Machine-learning estimates, not calculations

Within ML-r2SCAN+rVV10, bcc sodium (110)/hexagonal Ti2GaC (0001) is found to have a work of separation of 1.33 J m⁻². Im-3m V(111) on Fm-3m MgS(100) was studied in ML-r2SCAN+rVV10 (remark: this method failed a lab check: work of separation), where its work of separation equals 1.72 J m⁻². rhombohedral bismuth selenide (0001)/rhombohedral RbLaO2 (0001) was studied in ML-r2SCAN+rVV10, where its work of separation equals 0.33 J m⁻². P63/mmc C(0001) on I41/amd Mg2NF(001) was studied in ML-r2SCAN+rVV10 (remark: this method failed a lab check: work of separation), where its work of separation equals 0.42 J m⁻². Within ML-r2SCAN+rVV10, Pm-3m TiTc(100) on P-31m PbSb2O6(11-20) (remark: this method failed a lab check: work of separation) is found to have a work of separation of 3.59 J m⁻². tetragonal Ca4Sb2O (001)/monoclinic hafnium oxide (11-1) was studied in ML-r2SCAN+rVV10, where its work of separation equals 0.69 J m⁻². Within ML-r2SCAN+rVV10, bcc sodium (110)/tetragonal CoGa3 (111) is found to have a work of separation of 1.24 J m⁻². Within ML-r2SCAN+rVV10, hexagonal AuSn (10-10)/cubic rubidium chloride (100) (remark: this method failed a lab check: work of separation) is found to have a work of separation of 0.24 J m⁻². Within ML-r2SCAN+rVV10, L12 VRh3 (110)/hexagonal rhenium (0001) is found to have a work of separation of 4.79 J m⁻². Within ML-r2SCAN+rVV10, monoclinic neodymium disulfide (100)/cubic silicon (110) is found to have a work of separation of 1.2 J m⁻². Within ML-r2SCAN+rVV10, body-centered tetragonal indium (110)/bcc sodium (110) is found to have a work of separation of 0.97 J m⁻². Within ML-r2SCAN+rVV10, the CuAu (101)–SnO2-terminated cubic perovskite-type barium stannate (001) interface (remark: this method failed a lab check: a work of adhesion's change between two substrates) is found to have a work of separation of 1.42 J m⁻². spinel zinc thioaluminate (111)/rhombohedral Bi2Te2S (0001) was studied in ML-r2SCAN+rVV10, where its work of separation equals 0.52 J m⁻². orthorhombic diniobium carbide (201)/hexagonal holmium (0001) was studied in ML-r2SCAN+rVV10, where its work of separation equals 3.68 J m⁻². Within ML-r2SCAN+rVV10, Pm-3m TbHg(100) on P3121 Te(10-10) (remark: this method failed a lab check: work of separation) is found to have a work of separation of 3.03 J m⁻². Within ML-r2SCAN+rVV10, tetragonal NbPd3 (101)/cubic scandium monosulfide (100) is found to have a work of separation of 1.98 J m⁻². Within ML-r2SCAN+rVV10, Pm-3m SrMg(110) on Fd-3m PrMg2(110) is found to have a work of separation of 1.4 J m⁻². Within ML-r2SCAN+rVV10, Pmmn Cu3Al(100) on Pnma NiGe(011) is found to have a work of separation of 2.46 J m⁻². Within ML-r2SCAN+rVV10, cubic aluminum arsenide (100)/tetragonal lead chlorofluoride (001) is found to have a work of separation of 0.74 J m⁻². Within ML-r2SCAN+rVV10, trigonal nickel ditelluride (0001)/tetragonal BaCu2O2 (112) (remark: this method failed a lab check: work of separation) is found to have a work of separation of 0.68 J m⁻². Within ML-r2SCAN+rVV10, C15 HfMo2 (110)/rutile ruthenium dioxide (100) is found to have a work of separation of 5.62 J m⁻². Within ML-r2SCAN+rVV10, cubic SrPd2 (111)/bcc tantalum (100) is found to have a work of separation of 2.82 J m⁻². the cobalt aluminide (110)–Co2Si-type dinickel silicide (100) interface was studied in ML-r2SCAN+rVV10 (remark: this method has passed no lab check, and failed one on pairs that react), where its work of separation equals 3.78 J m⁻². Within ML-r2SCAN+rVV10, rhombohedral Pt3Te4 (0001)/tetragonal Y2BiO2 (101) is found to have a work of separation of 0.83 J m⁻². Within ML-r2SCAN+rVV10, orthorhombic copper germanium telluride (010)/hexagonal SrAgP (10-10) (remark: this method failed a lab check: work of separation) is found to have a work of separation of 0.6 J m⁻². Within ML-r2SCAN+rVV10, cubic indium arsenide (100)/chalcopyrite-type CuPN2 (101) is found to have a work of separation of 1.77 J m⁻². Al3Sc(111) on Ta2Si(112) (CuAl2 structure) was studied in ML-r2SCAN+rVV10 (remark: this method has passed no lab check, and failed one on pairs that react), where its work of separation equals 3.21 J m⁻². tetragonal Hf3Te2 (001)/tetragonal SrCu2O2 (100) was studied in ML-r2SCAN+rVV10 (remark: this method failed a lab check: work of separation), where its work of separation equals 0.56 J m⁻². cubic rubidium bromide (100)/rock-salt potassium fluoride (100) was studied in ML-r2SCAN+rVV10, where its work of separation equals 0.21 J m⁻². Within ML-r2SCAN+rVV10, rock-salt thorium monoselenide (100)/cubic neodymium monoselenide (100) is found to have a work of separation of 1.47 J m⁻². orthorhombic Pt2Ge3 (100)/fcc nickel (111) was studied in ML-r2SCAN+rVV10, where its work of separation equals 3.37 J m⁻². Within ML-r2SCAN+rVV10, fcc silver (110)/orthorhombic silver copper sulfide (110) (remark: this method failed a lab check: work of separation) is found to have a work of separation of 1.31 J m⁻².